Rough figures, taken from calculations and perturbed at random.

With approximate DFT (r2SCAN), the migration barrier within the (0 0 1) plane for V$_{O}$-mediated F$_{O}$ diffusion in hexagonal La$_{2}$O$_{3}$ (P$\bar{3}$m1, #164, charge state +1) (remark: At the highest saddle the closed shell isn't the lowest electronic state; In r2SCAN a state with 2 unpaired electrons is lower at the lowest form or the saddle, and no path was calculated in it) is 1.50 eV.
Q: What is the approximate hybrid DFT (HSE06) migration barrier within the (0 0 1) plane for Au$_{i}$ migration in hexagonal BN (P6$_{3}$/mmc, #194, charge state +1)? A: about 0.26 eV.
Density functional theory with approximate DFT (r2SCAN) puts the migration energy barrier along the [0 1 0] direction for V$_{Ni}$-mediated W$_{Ni}$ diffusion in orthorhombic NiSi (Pnma, #62) at about 2.4 eV.
For a system consisting of V$_{Ga}$-mediated Mg$_{Ga}$ diffusion in wurtzite GaN (P6$_{3}$mc, #186, charge state -4) (remark: The guest and the vacancy have formal charges of one sign, so they may repel, and be kept together only by the definition), the approximate DFT (r2SCAN) migration barrier within the (0 0 1) plane is 2.17 eV.
Method: approximate hybrid DFT (HSE06); property: migration barrier within the (0 0 1) plane; structure: V$_{S}$-mediated O$_{S}$ diffusion in bulk 2H-MoS$_{2}$ (P6$_{3}$/mmc, #194, charge state 0) (remark: At the highest saddle the closed shell isn't the lowest electronic state; If the spin changes on the way, to 2 unpaired electrons, the barrier in r2SCAN could be as low as 2.74 eV; If the spin changes on the way, to 2 unpaired electrons, the barrier in HSE06 could be as low as 2.54 eV); value: 3.0 eV.
With the approximate DFT (r2SCAN) functional, the barrier to long-range migration in three dimensions for Cd migration by the vacancy mechanism in MgO (Fm-3m, rock-salt, on Mg's site, paired with a vacancy of Mg, charge -2) works out to about 2.01 eV.
The approximate hybrid DFT (HSE06) result for the migration barrier within the (0 0 1) plane of Mo$_{i}$ migration in wurtzite GaN (P6$_{3}$mc, #186, charge state +2, unpaired electrons: 2) is 1.5 eV.
Evaluating the migration barrier within the (0 0 1) plane for Al$_{i}$ migration in tetragonal SnO (P4/nmm, #129, charge state +3) (remark: The lowest form's or the saddle's largest moves, in the smaller cell and then in HSE06, add up to over 0.8 Å, so HSE06's value is less sure) with approximate DFT (r2SCAN) gives 2.53 eV.
We consider Br migration by the interstitial mechanism in Y3Al5O12 (Ia-3d, garnet, charge -1) (remark: In r2SCAN a form with the displaced host atom further from the guest, or the host further rearranged, lies up to 0.9 eV below the lowest compact form), for which the approximate hybrid DFT (HSE06) barrier to long-range migration in three dimensions is 0.7 eV.
Approximate hybrid DFT (HSE06) | V$_{S}$-mediated N$_{S}$ diffusion in bulk 2H-WS$_{2}$ (P6$_{3}$/mmc, #194, charge state +1) | migration barrier within the (0 0 1) plane | 3.8 eV
